Machine-learning estimates for materials that may not exist (not simulated directly).

Calculations on ZrVSi on InAs(001) with ML-r2SCAN yield an interfacial energy of -0.05 J m-2.

Calculations on a La2Ni3 contact on SiGe(100) with ML-r2SCAN yield an interfacial energy of -1.37 J m-2.

With ML-r2SCAN, we obtain for a MoN contact on 6H-SiC(0001) an interfacial energy of -2.72 J m-2.

Calculations on a Sc5Si3 contact on CdS(0001) with ML-r2SCAN yield an interfacial energy of -1.67 J m-2.

With ML-r2SCAN, we obtain for a PtIn2 contact on Si(110), with segregated Au an interfacial energy of 0.82 J m-2.

With ML-r2SCAN, we obtain for a CuAl contact on InAs(100) an interfacial energy of 0.96 J m-2.

Calculations on Ho on BAs(110) with ML-r2SCAN yield an interfacial energy of -2.61 J m-2.

With ML-r2SCAN, we obtain for a VNi2Ga contact on BeTe(110) an interfacial energy of 0.87 J m-2.